Estimated by a model fitted to DFT

Crystal & Symmetry & Case & Theory & Remark & Result \\
\hline
h-BN & - & nearest-neighbor pair of a Si atom occupying a B site and Fe on the B site & ML-estimated HSE06 & shallow levels aren't counted & transition level above valence band (0/-1) 4.21 eV \\
wurtzite AlN & - & Mn on the Al site beside Mg substituting for Al & estimated HSE06 & shallow levels aren't counted & location of ε(+1/0) above the valence band edge 1.14 eV \\
α-quartz SiO2 & P3221 & Y on Si's site next to interstitial F & surrogate HSE06 & shallow levels aren't counted & transition level above valence band (-1/-2) 3.58 eV \\
rhombohedral perovskite LaAlO3 & - & Ga occupying one La site as a nearest neighbour of one Na atom in an interstitial position & ML-HSE06 & shallow levels aren't counted & ε(+2/+1) − E_V 0.22 eV \\
monoclinic HfO2 & - & complex of Ca at a Hf site and Te on the O site & ML-predicted HSE06 & shallow levels aren't counted & thermodynamic charge transition level (0/-2) from the valence band 2.65 eV \\
4H-SiC & - & Zn_C substitutional defect and Ru on the Si sublattice side by side & ML-HSE06 & shallow levels aren't counted & transition level above valence band (+2/+1) 0.29 eV \\
wurtzite ZnO & - & nearest-neighbor pair of Re on the Zn site and In at a Zn site & ML-predicted HSE06 & shallow levels aren't counted & +4/+3 thermodynamic level (from VBM) 0.7 eV \\
germanium & - & single Mn interstitial as a nearest neighbour of P at a site normally held by Ge & estimated HSE06 & shallow levels aren't counted & (+1/0) level measured from the valence band maximum 0.61 eV \\
Si-I & - & interstitial Cr and an interstitial Co atom side by side & ML-estimated HSE06 & shallow levels aren't counted & (+2/+1) level measured from the valence band maximum 0.43 eV \\
theta-Al2O3 & C2/m & Zn substituting for Al paired with a single N interstitial at nearest-neighbour distance & estimated HSE06 & shallow levels aren't counted & position of the 0/-1 level above the VBM 3.12 eV \\
wurtzite BeO & - & In at a site normally held by Be next to one Y atom in place of a host Be atom & ML-HSE06 & shallow levels aren't counted & transition level above valence band (0/-1) 8.25 eV \\
quartz-type GeO2 & - & C_Ge-Zn_Ge pair & surrogate HSE06 & shallow levels aren't counted & transition level above valence band (+2/+1) 0.2 eV \\
bixbyite In2O3 & - & complex of lithium at an indium site and phosphorus in place of one oxygen atom & ML-HSE06 & shallow levels aren't counted & +3/+1 ionization level above the VBM 1.85 eV \\
zinc-blende SiGe & F-43m & Re_Si-N_i pair, an ordered alloy & surrogate HSE06 & shallow levels aren't counted & 0/-1 level relative to the VBM 0.99 eV \\
monoclinic Ga2O3 & - & F on the O sublattice immediately neighbouring C on the Ga sublattice & surrogate HSE06 & shallow levels aren't counted & position of the +2/0 level above the VBM 3.95 eV \\
2H-WSe2 & P63/mmc & nearest-neighbor pair of a vacant tungsten site and substitutional manganese on the tungsten sublattice & ML-estimated HSE06 & shallow levels aren't counted & ε(0/-1) referenced to the valence band edge 0.43 eV \\
zinc-blende ZnTe & - & nearest-neighbor pair of interstitial F and Sr substituting for Zn & surrogate HSE06 & shallow levels aren't counted & transition level above valence band (0/-1) 0.18 eV \\
zinc-blende GaP & - & complex of Cl substituting for P and a H interstitial & ML-estimated HSE06 & shallow levels aren't counted & thermodynamic +1/0 level above the valence band 1.91 eV \\
orthorhombic Si2N2O & - & cobalt interstitial paired with interstitial hydrogen & ML-predicted HSE06 & shallow levels aren't counted & (+3/+2) level measured from the valence band maximum 0.3 eV \\
zinc-blende ZnS & - & N_S-P_S complex & ML-HSE06 & shallow levels aren't counted & (+1/0) level measured from the valence band maximum 0.23 eV \\
diamond & - & Ge-on-C substitution and an empty C lattice site side by side & ML-predicted HSE06 & shallow levels aren't counted & E(+1/0) − E_VBM 0.3 eV \\
anatase TiO2 & - & C_Ti substitution paired with a tungsten atom occupying a titanium site & estimated HSE06 & shallow levels aren't counted & +1/0 thermodynamic level (from VBM) 3.5 eV \\
litharge-type SnO & - & one N atom in place of a host O atom next to a single Hf atom replacing Sn & ML-HSE06 & shallow levels aren't counted & transition level above valence band (0/-1) 0.23 eV \\
crystalline InGaZnO4, with Ga and Zn ordered in rows & - & complex of Te replacing an O atom and a Zn_Ga substitution & surrogate HSE06 & shallow levels aren't counted & E(+1/0) − E_VBM 1.66 eV \\
rutile SnO2 & - & As_O-S_O complex & ML-HSE06 & shallow levels aren't counted & transition level for +3/+1 relative to the VBM 1.46 eV \\
cubic Y2O3 & Ia-3 & Mg on Y's site next to interstitial vanadium (V, which isn't a vacancy) & ML-predicted hybrid DFT (HSE06) & shallow levels aren't counted & transition level above valence band (+1/0) 3.8 eV \\
zinc-blende ZnSe & - & Li on Zn's site next to interstitial O & ML-predicted HSE06 & shallow levels aren't counted & transition level above valence band (0/-1) 0.57 eV \\
hexagonal La2O3 & - & substitutional W on the La sublattice beside Al at a La site & estimated HSE06 & shallow levels aren't counted & transition level for +1/0 relative to the VBM 4.3 eV \\
zinc-blende InP & F-43m & W-on-In substitution and a single H interstitial on neighbouring sites & ML-estimated HSE06 & shallow levels aren't counted & energy of the +1/0 transition above the valence band top 1.18 eV \\